Calculated results with some random noise added

approximate r2SCAN run on GaN, interstitial Sb carrying total charge +3, wurtzite (remark: In r2SCAN another form that isn't compact lies up to 0.1 eV below the one that the barrier counts from) finished: migration barrier (within the (0 0 1) plane) = 1.84 eV
approximate HSE06 run on monoclinic HfO2 in P21/c, La on Hf's site next to Sc on Hf's site (remark: the host may rearrange around La_Hf–Sc_Hf(0)) finished: binding energy (positive if they attract) (La_Hf(0) + Sc_Hf(0) → La_Hf–Sc_Hf(0)) = 1.86 eV